# ML estimates for materials that may not exist (not simulated directly)

rhombohedral AsGaMgSe in R3m, no. 160, Vac_As center, in the growth that favours it most | ML-r²SCAN with HSE06 band edges (remark: further charges may be stable) | formation energy with Fermi level in mid gap 2.70 eV
Ru (0001)/VB (101) (CrB structure) | ML-r²SCAN+rVV10 (remark: this method failed a lab check) | work of separation 5.04 J/m²
tetragonal Cl6MgTl2Y in I4/m, no. 87 | ML-r²SCAN+U+rVV10 | mean electron mass 0.73 m_e
tetragonal Ge2MoN4Sr in I-4, no. 82 | ML-r2SCAN meta-GGA | mean electron mass 1.47 m_e
a-Ta0.5Ti0.5O1.64N0.41/InAlAs2 stack | ML-r²SCAN with hybrid band edges (remark: a learned potential made the glass; this method failed a lab check) | electron barrier 0.38 eV
orthorhombic F7K2Pu2(010) slab in Cmmm, no. 65 | ML-GGA-PBEsol | work function 2.28 eV
triclinic Eu4MgO12Ti3 in P-1, no. 2 | ML-r2SCAN meta-GGA | plasma frequency 0.43 eV
orthorhombic Pd3Y2(121) slab in Immm, no. 71 | ML-r2SCAN meta-GGA | work function 3.44 eV
Hg0.125Zn0.5Cd0.375S/In0.5Ga0.5As0.125P0.875 interface on In0.0625Ga0.9375As(001) | ML-HSE06 with spin–orbit coupling (remark: this method failed a lab check) | electron barrier from the first layer into the second 0.40 eV
RbLiZnTe2 in I-4m2 | ML-r2SCAN meta-GGA | electronic permittivity by r2SCAN 5.43
orthorhombic Mg2O3Sr in Immm, no. 71, Cl_O center, in the growth that favours it most | ML-r²SCAN with HSE06 band edges (remark: further charges may be stable) | formation energy with Fermi level in mid gap 1.24 eV
NaBiMo2O8 in P21/c | ML-r2SCAN meta-GGA | bulk modulus 54 GPa
rhombohedral Li6O7Se2 in R-3m, no. 166 | ML-DD-r²SCANH with spin-orbit coupling | predicted band gap 6.84 eV
tetragonal GeHfNi(111) slab in P4/nmm, no. 129 | ML-RPBE | adsorption energy of H by RPBE -0.68 eV
tetragonal CuNi3P4Sr2 in P-4m2, no. 115 | ML-r2SCAN meta-GGA | energy of formation -0.78 eV/atom
amorphous Ge16Si22S62 | ML-HSE06 hybrid DFT (remark: a learned potential made the glass) | predicted gap without tail states 3.15 eV